Output of a DFT surrogate.

La2O2Se in P-3m1 by ML-r2SCAN -> ε∞ 5.17